Surrogate-model predictions

monoclinic zirconium(IV) oxide, Coᵢ-Cl_O pair; ML-predicted HSE06; binding energy Eb (Cl_O⁺ + Coᵢ⁺ → (Cl_O-Coᵢ)²⁺, positive if bound) -0.02 eV
monoclinic hafnium(IV) oxide (space group P2₁/c, #14), Mg_Hf-Fe_Hf pair; surrogate HSE06; binding energy Eb (Fe_Hf⁰ + Mg_Hf⁰ → (Fe_Hf-Mg_Hf)⁰, positive if bound) 0.7 eV
zinc-blende gallium monoarsenide (space group F4̄3m, #216), Cᵢ-N_As pair; surrogate HSE06; binding energy Eb (N_As⁰ + Cᵢ⁰ → (N_As-Cᵢ)⁰, positive if bound) 1.25 eV
diamond cubic elemental silicon, Nᵢ-Liᵢ pair; ML-estimated HSE06; binding energy Eb (Liᵢ⁺ + Nᵢ⁰ → (Liᵢ-Nᵢ)⁺, positive if bound) 0.68 eV